Estimates, from a fitted model

For each compound: ML-estimated average volume per atom [Å³/atom]; ML-estimated thermal conductivity [W/m·K]; ML-estimated Young's modulus [gigapascals]; ML-estimated Debye temperature Θ_D [K]; ML-estimated Vickers hardness H_V [gigapascals]
LiAsH$_{7}$O$_{6}$: 9.4 1.2 33.2 380 0.90
Y$_{0.52}$Er$_{0.48}$PO$_{4}$: 12.0 6.6 162 520 7.7
SiAg$_{2}$TeO$_{6}$: 12.6 1.9 85 320 4.62
Fe0.99Ni0.01H7C2PO8: 8.7 1.7 49.1 430 2.27
TbAgO2: 16.7 5.5 88 270 4.58
Pd$_{5}$HgSi: 15.3 46 150 270 3.83
Zn$_{2}$GeS$_{3}$F$_{2}$: 18.4 2.2 63 300 3.07
C$_{3}$GeH$_{9}$ClSO: 11.5 1.3 14.2 240 1.08
AgGe$_{4}$H$_{2}$N$_{2}$S$_{2}$: 17.8 1.6 37.8 230 2.18
TiSiMo: 14.9 16 295 520 13.1
Ag$_{3}$Pr(PO$_{4}$)$_{2}$: 13.2 0.9 71 300 3.66
Ba$_{7}$Zr(TlO$_{3}$)$_{6}$: 17.1 1.2 91 270 4.00
BeFe$_{2}$O$_{4}$ (beryllium ferrite): 9.6 10 220 660 10.5
Ba$_{3}$LiRuO$_{6}$: 15.3 1.4 110 320 6.2
Na2CuWO4Cl2: 16.8 1.8 45.0 250 2.43
K2As2H8C6O11: 11.8 1.7 23.1 270 1.85
Ba2YB2S6Cl: 24 1.0 47.2 250 2.52
BaPrIn: 38 0.8 40.5 160 1.61
Ba5Zr3Br22 (space group P21212): 32 0.44 25.2 150 0.90
SrFe$_{0.68}$Co$_{0.32}$O$_{3}$ (space group Pm$\bar{3}$m, cubic): 11.6 4.3 176 480 8.2
CaRu4As12: 18.1 3.5 167 360 7.6
V$_{2}$Te$_{2}$P$_{2}$H$_{16}$C$_{5}$O$_{10}$ (space group P$\bar{1}$, triclinic): 10.7 1.4 28.3 280 2.11
NbBa$_{2}$C$_{2}$KO$_{8}$: 15.1 1.3 65 310 3.46
Si2Zn3H14: 11.5 2.1 26.5 320 2.11
Zn2TeWO7: 13.9 1.3 71 290 4.98
K$_{2}$Zn$_{5}$Sb$_{4}$: 26 1.8 32.0 180 1.65
Fe3Pb3NO10: 13.3 2.2 77 270 3.20
ScH$_{6}$IC$_{6}$O$_{2}$: 13.1 2.3 18.4 240 1.83
KCrNi$_{2}$F$_{8}$: 12.8 2.6 84 410 3.63
SiIr$_{2}$O$_{6}$: 10.2 23 256 470 16.7
NdH3(FeO2)3: 10.2 2.1 96 400 4.45
RbZr$_{2}$GdO$_{6}$: 14.3 2.7 195 490 8.7